Calculated results with some random noise added

According to approximate DFT-HSE06, V_Y–Si_Y in C-type Y2O3 (remark: Si_Y–v_Y(+2) can rearrange into a lower defect; the host may rearrange around Si_Y–v_Y(+2); a lower state of Si_Y–v_Y(+2) may be missing; the host may rearrange around Si_Y–v_Y(+1)) has a transition level above valence band (+2/+1) of 1.02 eV.
At the approximate DFT-HSE06 level, V_O–Al_Ge in quartz-type GeO2 shows a transition level above valence band (0/-1) of 4.02 eV.
According to approximate DFT-HSE06, Ag on Zn's site next to Li on Zn's site in wurtzite ZnO (space group P63mc) has a transition level above valence band (0/-1) of 0.67 eV.
According to approximate DFT-HSE06, Ca on Al's site next to a vacancy of Al in α-Al2O3 (space group R-3c) (remark: Ca_Al–v_Al can rearrange into a lower defect) has a transition level above valence band (-2/-3) of 2.97 eV.
At the approximate DFT-HSE06 level, F on O's site next to Si on Hf's site in HfZrO4 (space group Pc) (an ordered alloy) (remark: some electrons of F_O–Si_Hf(-2) may be the host's own; some electrons of F_O–Si_Hf(-3) may be the host's own) shows a transition level above valence band (-2/-3) of 5.31 eV.
According to approximate DFT-HSE06, Sr_Zr–La_Zr in monoclinic ZrO2 (remark: the host may rearrange around La_Zr–Sr_Zr(0); the host may rearrange around La_Zr–Sr_Zr(-1)) has a transition level above valence band (0/-1) of 1.14 eV.
At the approximate DFT-HSE06 level, Na on Ca's site next to Y on Ca's site in CaF2 (space group Fm-3m) shows a transition level above valence band (+1/0) of 1.05 eV.
According to approximate DFT-HSE06, O_N–O_N in sinoite (Si2N2O) (remark: the host may rearrange around O_N–O_N(-1)) has a transition level above valence band (-1/-2) of 5.63 eV.